Approximate values from a learned model for possibly hypothetical materials (not calculations)

| formula | symmetry | case | method | remark | result |
|---|---|---|---|---|---|
| Te2SO7 | Pmn21 | F_Te, in the growth that favours it most | ML-r2SCAN+rVV10 with HSE06 band edges | further charges may be stable | formation energy (EF = Eg/2) 1.5 eV |
| bilayer of Au2S | - | - | ML-r2SCAN+rVV10 | this method failed a lab check | W_sep 0.36 J/m^2 |